Ra3Si3Ni2P6O28 [P-1]; ML-DFT (r2SCAN) (remark: without LO-TO splitting); highest zone-center phonon frequency 1207 cm-1
BaCO3 (barium carbonate) [#62], copper interstitial, in the growth that favours it most; ML-r2SCAN with HSE06 band edges (remark: further charges may be stable); formation energy with Fermi level in mid gap 2.56 eV
K2NpSbTe4 [#10]; ML-rev-vdW-DF2; formation energy -0.76 eV/atom
trigonal BaMg2P2(10-11)/rhombohedral Al2O3(11-23) interface; ML-r2SCAN+rVV10 with HSE06 band edges; valence offset (film less substrate) 3.51 eV
CrSi/Si(001), with Sr segregation; ML-DFT (r2SCAN); interface energy 1.39 J/m²
NbAg4Au [#12]; ML-DFT (r2SCAN); estimated band gap 0.00 eV
SrZrO3/KNbO3 on LaScO3(001); an ML model of a dielectric-dependent hybrid + SOC (remark: this method failed a lab check); electron barrier from the first layer into the second -2.49 eV
Y5Ge2Bi [#140], Bi–Ge antisite pair, charge: 0; ML-DFT (r2SCAN); energy to exchange two nearby atoms 0.62 eV